# Approximate values from a learned model for materials that may not exist

When amorphous 49.5Bi2O3–33.9Nb2O5–16.5SiO2 (mol%) is calculated with ML-r2SCAN with HSE06's shift (remark: a learned potential made the glass; this method failed a lab check), the predicted Tauc band gap is 3.78 eV. When CaSb2 [C2/c] is calculated with ML-r2SCAN+rVV10 (remark: without LO-TO splitting), the highest-frequency Γ mode without LO–TO splitting is 192 cm⁻¹. When Ba2ScSbO6 (001) [C2/m] (from the bulk band edges) is calculated with ML-DFT-r2SCAN, the ionisation energy is 4.08 eV. We ran ML-r2SCAN+rVV10 on Fr2KH3 [I4/mmm] and found that its formation enthalpy is -0.24 eV atom⁻¹. We ran ML-DFT-r2SCAN on HoSc6Ga3B8N2 [P4/nmm] and found that its resistivity ρ at 300 K is 32.1 uOhm cm. When LiBaTiWO6 [R3] is calculated with ML-r2SCAN+rVV10, from the Fermi surface, the ⟨ωp⟩ is 3.17 eV. We ran ML-DFT-HSE06 on amorphous 64.9SiO2–30.4MgO–4.7Ta2O5 (mol%) (remark: a learned potential made the glass) and found that its predicted Eg including tail states is 5.31 eV. We ran ML-DFT-r2SCAN on amorphous SiO2/HfO2 with an oxide layer of 50% Ga and 50% Nb (remark: a learned potential made the glass; this method failed a lab check; the HfO2 is largely crystalline) and found that its threshold voltage shift is 0.001 V. When Ti3Co (0001) [P6_3/mmc] is calculated with ML-RPBE, the H adsorption energy (RPBE) is -0.99 eV. When the Cd0.0625Mg0.9375S/In0.125Ga0.875As0.8125Sb0.1875 interface, coherently strained to (001)-oriented GaSb is calculated with ML-HSE06 + spin-orbit coupling (remark: this method failed a lab check), the valence band step from the second layer to the first layer is -2.15 eV. When CaPt12Cu20Fe3 (0001) [R-3] is calculated with ML-RPBE, the *OH adsorption energy ΔE from RPBE is -0.14 eV. When K3HoCr2Te4Se2 (10-14) [R-3m] is calculated with an ML model of the study of adsorption in HSE06+D4 (starting from r2SCAN's structures), the adsorption energy ΔE_H calculated with HSE06+D4 is 0.47 eV. When Fe6Co9Sn3Ge2 (31-1) [C2/m] is calculated with ML-DFT-r2SCAN, the surface energy is 1.83 J/m². We ran ML-r2SCAN+rVV10 with HSE06 band edges on the aragonite-type LaBO3(101)/tetragonal PbTiO3(100) heterojunction and found that its valence band step from the substrate to the film is -1.36 eV. We ran ML-DFT-r2SCAN on Mg2V2NiIr3 [P4/mmm] and found that its predicted band gap is 0.00 eV. We ran ML-r2SCAN+U on Ge2TiO4 [Imma] (remark: without LO-TO splitting) and found that its highest-frequency Γ mode without LO–TO splitting is 683 cm⁻¹. When MgMoTe3O12 [P2] is calculated with ML-DFT-r2SCAN, the CBM effective mass is 1.26 mₑ. When TiAsO3 (11-20) [R3c] is calculated with an ML model of the study of adsorption in HSE06+D4 (starting from r2SCAN's structures), the HSE06-D4 adsorption energy of CO is -0.64 eV. When KLa2TaO6 [P21/c] is calculated with ML-DFT-r2SCAN, the valence-band hole effective mass is 6.8 mₑ. We ran ML-r2SCAN+rVV10 with HSE06 band edges on the orthorhombic InS(100)/antifluorite Na2O(110) heterojunction, lattice match 2 and found that its valence band step from the substrate to the film is -0.97 eV. We ran ML-r2SCAN+rVV10 on MgGa2Te2Br2 [R-3m] and found that its predicted band gap is 1.73 eV. We ran ML-r2SCAN+rVV10 on amorphous 64TeO2–36BaO (mol%) (remark: a learned potential made the glass) and found that its energy of formation ΔEf is -1.81 eV atom⁻¹. We ran ML-r2SCAN+rVV10 on two-layer NbRuTe4 (remark: this method failed a lab check) and found that its W_sep is 0.372 J/m². When Zr2Nb6Zn18FeAg [R3m] is calculated with ML-DFT-r2SCAN, the predicted band gap is 0.00 eV. When amorphous As20Nb17Se63 is calculated with ML-r2SCAN+rVV10 (remark: a learned potential made the glass), the energy of formation ΔEf is -0.36 eV atom⁻¹. We ran ML-DFT-r2SCAN on Sr2Th4Zr15N20 [C2/m] and found that its formation enthalpy is -1.80 eV atom⁻¹. When amorphous 73.4SiO2–17.1La2O3–9.5Al2O3 (mol%) is calculated with an ML model of a learned potential, the dens. is 3.51 g cm⁻³. When Ti2V2In2O11 [P4/mmm] is calculated with ML-r2SCAN+U, the predicted band gap is 1.00 eV. When Ni2Pd4P3 [Amm2] is calculated with ML-DFT-r2SCAN, the formation enthalpy is -0.46 eV atom⁻¹. When the (101) surface of Tm5Ga2Cu2Ge3Pt3 [Pnma] is calculated with ML-DFT-r2SCAN, the work function Φ is 3.49 eV. We ran ML-DFT-r2SCAN on Ca2TiO4 [Pbam] and found that its G-modulus is 82 GPa. We ran ML-r2SCAN+rVV10 on the single-layer GaSe/Au(100) interface and found that its rigid work of separation is 0.55 J/m².